Predictions of a model fitted to DFT for real and hypothetical materials

Compound  Space group  Method  Direct absorption onset at α = 10 μm⁻¹ [eV]
monoclinic BaGd₂Si₂S₈  Cc, monoclinic  ML-r2SCAN+rVV10 shifted to the HSE06 gap  4.23
tetragonal LaBi₂O₄Cl  P4/mmm, tetragonal  ML-r2SCAN shifted to the HSE06 gap  4.07
triclinic Hf₇TiO₁₆  P1, triclinic  ML-r2SCAN shifted to the HSE06 gap  5.15
orthorhombic Ca₂SiGeTe₂O₁₂  Ima2, orthorhombic  ML-r2SCAN shifted to the HSE06 gap  5.39
orthorhombic K₂Ga₂GeSe₆  Fdd2, orthorhombic  ML-r2SCAN+rVV10 shifted to the HSE06 gap  3.45
orthorhombic Ba₅Co₅Se₁₃F  P2₁2₁2₁, orthorhombic  ML-r2SCAN+U shifted to the HSE06 gap  1.56
monoclinic NaSn₂I₅  P2₁/c, monoclinic  ML-r2SCAN+rVV10 shifted to the HSE06 gap  3.06
monoclinic Rb₂KYCl₆  P2₁/c, monoclinic  ML-r2SCAN shifted to the HSE06 gap with spin–orbit coupling  6.81
orthorhombic InGaI₄  Pnna, orthorhombic  ML-r2SCAN shifted to the HSE06 gap with spin–orbit coupling  3.02
tetragonal YAgSnO₃  I4₁/a, tetragonal  ML-r2SCAN shifted to the HSE06 gap  2.80
monoclinic Si₂Ge₂Bi₂Te₅S₄  P2₁/c, monoclinic  ML-r2SCAN+rVV10 shifted to the HSE06 gap  2.01
tetragonal K₄Na₃Li₃At₅I₅  I4/mmm, tetragonal  ML-r2SCAN+rVV10 shifted to the HSE06 gap  4.87
monoclinic GeBN₂Cl  P2₁, monoclinic  ML-r2SCAN+rVV10 shifted to the HSE06 gap  5.91
tetragonal MgSi₂Te₄  I4̄2m, tetragonal  ML-r2SCAN+rVV10 shifted to the HSE06 gap  2.27
RbBaAsS4  P21/m  ML-r2SCAN+rVV10 shifted to the HSE06 gap  3.90
Cs6Pb2Se7  C2/c  ML-r2SCAN+rVV10 shifted to the HSE06 gap  2.43
monoclinic K₃CoRh₂Se₆  C2/m, monoclinic  ML-r2SCAN shifted to the HSE06 gap  1.92
monoclinic Na₅FrF₆  C2/m, monoclinic  ML-r2SCAN shifted to the HSE06 gap  8.66
CsPbMnCl6  P1  ML-r2SCAN+U+rVV10 shifted to the HSE06 gap  2.34
hexagonal SnCl₂  P6₃mc, hexagonal  ML-r2SCAN+rVV10 shifted to the HSE06 gap  4.14
monoclinic AlSnBrCl₄  C2/m, monoclinic  ML-r2SCAN+rVV10 shifted to the HSE06 gap  4.57
rhombohedral NaAg₂CeCl₆  R3, rhombohedral  ML-r2SCAN+U shifted to the HSE06 gap  6.28
orthorhombic Na₃Cu₂HS₉  Pbam, orthorhombic  ML-r2SCAN shifted to the HSE06 gap  2.75
monoclinic K₂HgBr₄  P2₁, monoclinic  ML-r2SCAN+rVV10 shifted to the HSE06 gap  3.98